Machine-learning estimates for real and hypothetical materials:

Crystal & Space group & Functional & Remark & Result \\
\hline
Ba4 Bi2 Se1 & I$\bar{4}$2d, no. 122 & ML-DFT (r2SCAN) & - & G-modulus 16 GPa \\
Al5 Cr1 Ir1 & P4/mmm, no. 123 & ML-DFT (r2SCAN) & - & predicted band gap E$_g$ 0.0 eV \\
TiN(001) deposited on berlinite-structured AlPO$_4$(10$\bar{1}$2) & - & ML-r²SCAN+rVV10 with HSE06 band edges & - & Schottky barrier Φ$_n$ 1.6 eV \\
InAs(110)/ReSi interface & - & ML-r²SCAN with HSE06 band edges & this method failed a lab check & Schottky barrier Φ$_n$ -0.5 eV \\